Learned estimates of DFT results for possibly hypothetical materials (not simulated directly).

crystal & symmetry & functional & remark & result \\
\hline
Si covered by a-Al₀.₆Y₀.₄O₁.₂₉N₀.₁₄ & - & ML-r2SCAN with hybrid band edges & a learned potential made the glass; this method failed a lab check & CBO (Al₀.₆Y₀.₄O₁.₂₉N₀.₁₄ relative to Si) 1.59 eV \\
Ca₀.₅Pb₀.₅ZrO₃/Sr₀.₅Ca₀.₅Sn₀.₂₅Ti₀.₇₅O₃ interface, coherently strained to (001)-oriented K₀.₅Ag₀.₅TaO₃ & - & an ML model of a dielectric-dependent hybrid + spin-orbit coupling & this method failed a lab check & VBO (Ca₀.₅Pb₀.₅ZrO₃ relative to Sr₀.₅Ca₀.₅Sn₀.₂₅Ti₀.₇₅O₃) 1.16 eV \\
NaTa0.25Nb0.75O3/La0.5Bi0.5ScO3 on Sr0.5Pb0.5TiO3(001) & - & an ML model of a dielectric-dependent hybrid + spin-orbit coupling & this method failed a lab check & VBO (NaTa₀.₂₅Nb₀.₇₅O₃ relative to La₀.₅Bi₀.₅ScO₃) -0.87 eV \\
La2MgCo4Sn3 & P-4m2 & ML-r²SCAN & - & estimated electronic band gap 0.00 eV \\